Estimates, from a fitted model

For each compound: ML-estimated band gap [eV]; ML-estimated Debye temperature Θ_D [K]
K₂.₈₈Rb₀.₁₂Ta₂AsSe₁₁: 1.58 159
Ag1 Li1 Pd2 S4 (I4̄2d, tetragonal): 1.17 230
Au1 Br2 O3 Rb1 Zn2: 3.34 170
Li3Al0.94In0.06P2: 2.56 538
InP₀.₉Pb₀.₁: 1.00 265
Hf₀.₁Rh₀.₉I₃: 1.23 129
Hf0.01KMn0.99P: 1.05 293
Ba₃As₄S₄.₅O₄.₅: 2.89 220